Approximate values from a learned model for materials that may not exist

ML-r2SCAN+rVV10 run on rhombohedral nickel indium iodide (NiIn7I12) (space group #148) finished: transverse acoustic velocity = 1.2 km s⁻¹
ML-r2SCAN run on rhombohedral VW8Sn4 intermetallic (space group #166) finished: transverse acoustic velocity = 2.5 km s⁻¹
ML-r2SCAN run on orthorhombic chromium boride (Cr3B20) (space group #65) finished: transverse acoustic velocity = 6.6 km s⁻¹
ML-r2SCAN+rVV10 run on orthorhombic rubidium calcium tantalum sulfide (RbCaTaS4) (space group #62) finished: transverse acoustic velocity = 1.8 km s⁻¹
ML-r2SCAN run on tetragonal strontium aluminum zinc germanide (Sr2Al4ZnGe3) (space group #115) finished: transverse acoustic velocity = 2.4 km s⁻¹
ML-r2SCAN+rVV10 run on tetragonal RbAl(NH2)4 (space group #85) finished: transverse acoustic velocity = 2.4 km s⁻¹
ML-r2SCAN run on DyZn2 (space group Imma) finished: transverse acoustic velocity = 2.3 km s⁻¹
ML-r2SCAN run on Mg4RuS2Zn (space group R-3m) finished: transverse acoustic velocity = 3.1 km s⁻¹